ML-estimated mean atomic volume [SrLiHgPS₅] = 22 Å³
ML-estimated mean atomic volume [NaNbB₂O₆] = 11.1 Å³
ML-estimated mean atomic volume [Pr₂Sc₃Ga₄Rh₄] = 18.9 Å³
ML-estimated mean atomic volume [Ca2SmVO6] = 14.5 Å³